Surrogate-model predictions

Compound  Theory  Remark  Result
Fd-3m MgCu2(111) on P63/mmc Co(0001)  ML-estimated r2SCAN+rVV10  -  work per unit area to separate the interface into two free surfaces 3.54 J m⁻²
P-3m1 BaMg2As2(10-11) on P-3m1 CaCd2Sb2(10-11)  ML-estimated r2SCAN+rVV10  -  work per unit area to separate the interface into two free surfaces 1.07 J m⁻²
Ca(001)/YOF(0001)  ML-estimated r2SCAN+rVV10  this method failed a lab check: a work of adhesion's change between two substrates  reversible work per unit area to separate the interface into two free surfaces 0.63 J m⁻²
P6/mmm YCu5(0001) on Fm-3m InTe(111)  ML-estimated r2SCAN+rVV10  -  work per unit area to separate the interface into two free surfaces 1.81 J m⁻²
P63/mmc Ru(10-10) covered by P63/mmc Ti2GaC(0001)  ML-estimated r2SCAN+rVV10  -  work per unit area to separate the interface into two free surfaces 5.85 J m⁻²
Ga(010) on ZrO2(101) (tetragonal zirconia structure)  ML-estimated r2SCAN+rVV10  this method failed a lab check: a work of adhesion's change between two substrates  reversible work per unit area to separate the interface into two free surfaces 0.63 J m⁻²
P-6m2 TaN(10-10) covered by Pm-3m VTc(111)  ML-estimated r2SCAN+rVV10  -  work per unit area to separate the interface into two free surfaces 3.21 J m⁻²
Pm-3m YZn(100) covered by P63/mmc Cr2AlC(10-10)  ML-estimated r2SCAN+rVV10  -  work per unit area to separate the interface into two free surfaces 2.56 J m⁻²
F-43m GaSb(100) covered by P6/mmm NdGa2(10-12)  ML-estimated r2SCAN+rVV10  this method failed a lab check: work of separation  work per unit area to separate the interface into two free surfaces 2.02 J m⁻²
P-3m1 CaMg2Sb2(0001) covered by Imm2 SrSi6N8(010)  ML-estimated r2SCAN+rVV10  -  work per unit area to separate the interface into two free surfaces 1.17 J m⁻²
I4/mcm Ir3Si(001) covered by P6/mmm NbAu2(10-11)  ML-estimated r2SCAN+rVV10  -  work per unit area to separate the interface into two free surfaces 4.37 J m⁻²
F-43m ScPdSb(110) covered by I-42d AgAlSe2(101)  ML-estimated r2SCAN+rVV10  -  work per unit area to separate the interface into two free surfaces 1.35 J m⁻²
I41/amd WB(001) on Cmcm ZrSi2(001)  ML-estimated r2SCAN+rVV10  -  work per unit area to separate the interface into two free surfaces 3.22 J m⁻²
P21/c As2S3(010) covered by I4/mmm Ba2ZrO4(110)  ML-estimated r2SCAN+rVV10  -  work per unit area to separate the interface into two free surfaces 0.55 J m⁻²
R-3m RbLuSe2(0001) covered by R-3c AlF3(0001)  ML-estimated r2SCAN+rVV10  -  work per unit area to separate the interface into two free surfaces 0.38 J m⁻²
P6322 Ni3N(11-21) covered by P4/mbm YB4(100)  ML-estimated r2SCAN+rVV10  -  work per unit area to separate the interface into two free surfaces 2.94 J m⁻²
Pm-3m YbPd(111) on P4/nmm LaCuOS(102)  ML-estimated r2SCAN+rVV10  this method failed a lab check: work of separation  work per unit area to separate the interface into two free surfaces 1.41 J m⁻²
Rh(111)/Sr-ended SrMoO3(001)  ML-estimated r2SCAN+rVV10  this method has passed no lab check, and failed one on pairs that react  reversible work per unit area to separate the interface into two free surfaces 1.59 J m⁻²
R-3m Ti8C5(0001) covered by R-3m MoB2(10-14)  ML-estimated r2SCAN+rVV10  -  work per unit area to separate the interface into two free surfaces 4.93 J m⁻²
P63mc Ru7B3(10-10) covered by Fm-3m Au(100)  ML-estimated r2SCAN+rVV10  -  work per unit area to separate the interface into two free surfaces 3.08 J m⁻²
R-3 NaBiO3(0001) covered by C2/c Nb2O5(100)  ML-estimated r2SCAN+rVV10  -  work per unit area to separate the interface into two free surfaces 0.38 J m⁻²
P-4m2 AlInAs2(001) [zincblende (100)] covered by P63/mmc RhTe(10-10)  ML-estimated r2SCAN+rVV10  this method failed a lab check: work of separation  work per unit area to separate the interface into two free surfaces 0.76 J m⁻²
P6/mmm NbB2(10-11) on Pnma Co2Si(001)  ML-estimated r2SCAN+rVV10  -  work per unit area to separate the interface into two free surfaces 3.83 J m⁻²
Pm-3m VIr3(111) covered by Fm-3m DyH2(110)  ML-estimated r2SCAN+rVV10  -  work per unit area to separate the interface into two free surfaces 2.88 J m⁻²